These calculated values have been blurred a little, so none is exact

| Compound | Space group | System | Theory | Ε(+1/-1) referenced to the valence band edge [eV] |
|---|---|---|---|---|
| monoclinic HfO2 | P21/c | H_i-O_i complex | approximate HSE06 | 2.51 |